Machine-learning estimates, not calculations

Compound & Symmetry & System & Theory & Migration barrier [eV] \\
\hline
polar orthorhombic HfO2 & - & migration of the Ba_Hf–V_Hf pair, net charge -6 & ML-estimated DFT-r2SCAN & 3 \\
bixbyite In2O3 & - & migration of the Ta_In–V_In pair, singly negative & ML-DFT-HSE06 & 3.28 \\
monoclinic ZrO2 & - & Na_i migration, singly positive & ML-estimated DFT-HSE06 & 2.36 \\
α-quartz GeO2 & - & Mn_i migration, net charge 0 & ML-DFT-HSE06 & 0.4 \\
W & Im-3m & K migration by the vacancy mechanism, bcc, on W's site, paired with a vacancy of W & ML-predicted DFT-r2SCAN & 2.18 \\
ZrN & Fm-3m & Cr migration by the vacancy mechanism, rock-salt, on Zr's site, paired with a vacancy of Zr & ML-DFT-r2SCAN & 3.69 \\
zircon-type HfSiO4 & - & interstitial vanadium diffusion, net charge 0 & ML-estimated DFT-HSE06 & 0.85 \\
zinc-blende GaAs & - & C_i migration, doubly positive & ML-predicted DFT-r2SCAN & 0.88 \\